Surrogate-model predictions

Compound	Space group	System	Theory	Remark	Result
α-quartz silicon dioxide	-	Be_Si-F_O complex	surrogate DFT-HSE06	shallow levels aren't counted	acceptor ionization energy (0/-) 1.52 eV
HZO (HfZrO₄)	Pc, monoclinic	Lu_Zr-Re_Hf complex, ordered alloy	surrogate DFT-HSE06	shallow levels aren't counted	ε(-/2-) − E_v 4.71 eV
anatase TiO2	I41/amd	Mn on Ti's site next to interstitial K	ML-DFT-HSE06	-	binding energy E_b for n-type limit, E_F = E_c (> 0 is attractive) 0.23 eV
zinc telluride (ZnTe)	F4̄3m, cubic	Ag_Zn-S_Te complex	ML-predicted DFT-HSE06	-	binding energy E_b for Ag_Zn[0] + S_Te[0] ⇌ (Ag_Zn–S_Te)[0] (> 0 is attractive) 0.26 eV
diamond cubic silicon	-	P_Si-Hᵢ complex	ML-DFT-HSE06	-	binding energy E_b for P_Si[+] + Hᵢ[-] ⇌ (P_Si–Hᵢ)[0] (> 0 is attractive) 0.95 eV
silicon carbide (SiC)	F4̄3m, cubic	diffusion of the Ca_Si-Vac_Si complex, 3C, q = +2	ML-estimated DFT-r2SCAN	-	migration barrier 5.53 eV
monoclinic HfO2	P21/c	Nb on Hf's site next to interstitial Ni	ML-predicted DFT-HSE06	-	binding energy E_b for E_F = E_v + E_g/2 (> 0 is attractive) -0.11 eV
α-aluminum oxide	R3̄c, rhombohedral	Sr_Al-Zr_Al complex	estimated DFT-HSE06	shallow levels aren't counted	ε(2+/+) − E_v 0.49 eV